All results below come from a machine-learned surrogate that estimates what the named method would give; none is a calculation or measurement. Some random noise has been added.

Entry for the Lu (hcp)/Si(110) interface with Be substituting for Si (remark: an idealized interface): ML-estimated r2SCAN bulk-to-interface segregation energy = -1.8 eV.
Estimated best-site segregation energy (interface minus semiconductor interior) for Ni at an interstitial site at the interface between Li and SiGe(110) (remark: an idealized interface) (ML-estimated r2SCAN): -0.8 eV.
At the ML-estimated r2SCAN level, the segregation energy (negative when the best interface site is more stable than a site inside the semiconductor) for an extra Hf atom between lattice sites sitting between the Hf5Ge3 (Mn5Si3 type) film and the Ge(111) surface (remark: an idealized interface) is -2.96 eV.
For vanadium on the Si sublattice in the first coordination shell of Te substituting for C in 3C-SiC, ML-estimated HSE06 gives the pair dissociation energy (energy needed to split the neutral pair into isolated neutral defects) as 1.15 eV.
Using ML-estimated r2SCAN, we find that the interfacial dopant segregation energy for one As atom in place of a host Si atom at the ReSi/SiGe(001) interface (remark: an idealized interface) is -1.1 eV.
Next is an interstitial Au atom as a nearest neighbour of one Na atom in place of a host Ge atom in SiGe (F-43m) (remark: all defects neutral), where ML-estimated HSE06 puts the pairwise binding energy at 3.2 eV.
